Estimates, from a fitted model

# ML-estimated band gap [electronvolts]; ML-estimated formation enthalpy [eV per atom]
K₀.₅Rb₀.₅HgSbS₃ = 2.2, -0.61
Mg₂Ge₀.₉Si₀.₁ = 0.70, -0.35
Sc₂Se₆Ag₂Ge = 1.3, -0.99
FeTiN2 (P4/nmm) = 0.76, -1.03
zirconium titanium sulfide Zr₀.₂₇Ti₀.₇₃S₃ = 1.2, -1.35
AgCd₃S₆Sb = 2.0, -0.47
Ta₀.₆Hf₀.₅N₀.₅O₁.₄ = 1.4, -2.81
gallium copper sulfide Ga₁.₆Cu₀.₄S₂.₇ = 2.5, -0.88
sodium potassium ytterbium sulfide Na₀.₉₄K₀.₀₆YbS₂ = 2.7, -1.97
GeTe₀.₂S₀.₈ = 1.0, -0.28
Ba3InS4I (I4/mcm) = 3.2, -1.93
Ca₃Cu₂Cl₁.₉₄Br₀.₀₆O₄ = 1.4, -2.28
barium gold telluride BaAu₂Te₂ = 1.3, -0.80
Ge₀.₉₇Si₀.₀₃O₂ (P3₁21, no. 152) = 5.4, -1.96
CsNdZn₀.₉Hg₀.₁Se₃ = 2.5, -1.60
TbCr0.85Te0.15O3 = 2.8, -3.10
Tl₂AgAsS₄ = 1.9, -0.23
TiSi₆Ag₂O₁₅ = 3.6, -2.76
magnesium tantalum copper oxide MgTa₂Cu₃O₉ = 2.5, -2.19
LiSb₂BrCl₁₀ = 2.7, -0.98
Ni3TlSn2O6 = 1.9, -1.31
cesium thallium lithium chloride CsTl₀.₈₈₂Li₀.₀₁₈Cl₃ = 2.5, -1.53
Rb2BiAgCl6 = 2.7, -1.48
K₂AgCl₂I = 3.6, -1.56